formula  space group  system  functional  remark  result
Pd$_{8}$Sn  I4/mmm, #139  -  ML-r²SCAN  -  ħω_p 5.30 eV
Rb$_{3}$SbTe$_{4}$(0 0 1) surface  Pnma, #62  -  ML-r2SCAN+rVV10  -  surface formation energy 0.24 J/m^2
SiSn$_{2}$Pb$_{2}$O$_{8}$  Cmmm, #65  -  ML-r²SCAN  -  m$_{h}$ 1.41 m_0
RbAlSn3  Cmcm  (110) surface  ML-r²SCAN  -  work function φ 3.38 eV
Sr7Al4Ge9  Fmm2  (201) surface  ML-r²SCAN  -  work function φ 3.50 eV
LaAlN$_{2}$  Pnma, #62  carbon incorporated on the nitrogen sublattice (C$_{N}$)  ML-HSE06  further charges may be stable  (0/+1) CTL above the VBM 0.47 eV
NbRhPdPt  I-4m2, #119  -  ML-r²SCAN  -  estimated energy band gap 0.00 eV
Cu$_{3}$Au(111)–CuAlO$_{2}$(01−12) interface  -  -  ML-r2SCAN+rVV10 with HSE06 band edges  -  n-SBH 1.75 eV
Ho$_{6}$LuO$_{12}$  R-3, #148  -  ML-r²SCAN  -  ΔE$_{f}$ -3.65 eV/atom
Ba$_{2}$Cu$_{2}$GeSe$_{5}$  C2/m, #12  -  ML-r2SCAN+rVV10  -  shear modulus μ 22.1 GPa
MnNiCuAl  F-43m, #216  -  ML-r²SCAN  -  ħω_p 7.04 eV
Ru(0001) on V-ended V3Si(111) (A15 structure)  -  -  ML-r2SCAN+rVV10  this method failed a lab check  work of separation W$_{sep}$ 4.93 J/m^2
largely disordered Tl$_{3}$Cr/a-Al$_{2}$O$_{3}$, with 4.5 O/nm² at the interface  -  -  ML-r²SCAN  a learned potential made the glass; this method failed a lab check  metal gate effective work function 4.68 eV
Yb$_{2}$Zn$_{3}$Ge$_{3}$  C2/m, #12  -  ML-r²SCAN  -  ΔE$_{f}$ -0.51 eV/atom
AgGa  Cmcm  (010) surface  ML-r²SCAN  -  OH adsorption energy (r2SCAN) -0.16 eV
Mg5Pd4In  P4/mmm  -  ML-HSE06  -  estimated energy band gap 0.00 eV
P42/ncm AuBr(001) on P63mc ZnO(10-10)  -  -  ML-r2SCAN+rVV10  this method failed a lab check  work of separation W$_{sep}$ 0.38 J/m^2
Ag$_{2}$ZnSe$_{2}$  P2$_{1}$/c, #14  neutral silver monovacancy (V$_{Ag}$), μ_Ag at the Ag-rich limit  ML-r²SCAN  -  ΔE$_{f}$ 0.49 eV
BaGe$_{0.25}$Hf$_{0.75}$O$_{3}$–Pb$_{0.5}$Ca$_{0.5}$SnO$_{3}$ heterointerface, (001) orientation, at the in-plane lattice constant of Ba$_{0.5}$Sr$_{0.5}$HfO$_{3}$  -  -  an ML model of a dielectric-dependent hybrid+SOC  this method failed a lab check  electron barrier from BaHf$_{0.75}$Ge$_{0.25}$O$_{3}$ into Ca$_{0.5}$Pb$_{0.5}$SnO$_{3}$ -1.95 eV
TiN(100)/1L-α-In$_{2}$Se$_{3}$ (octahedral In down) junction  -  -  ML-r2SCAN+rVV10 with HSE06 band edges  this method failed a lab check  n-SBH -0.55 eV
NbSi$_{2}$–GaN(0001) interface  -  -  ML-r2SCAN with HSE06 band edges  this method failed a lab check  n-SBH 0.83 eV
ordered CdSe$_{0.25}$S$_{0.75}$  Pmn2$_{1}$, #31  -  ML-r2SCAN+rVV10  -  ΔE$_{f}$ -0.78 eV/atom
SrCa$_{2}$Ag$_{3}$  P4/mmm, #123  -  ML-r²SCAN  -  shear modulus μ 16.1 GPa
ScCoPdAl  F-43m, #216  -  ML-r²SCAN  -  ħω_p 4.05 eV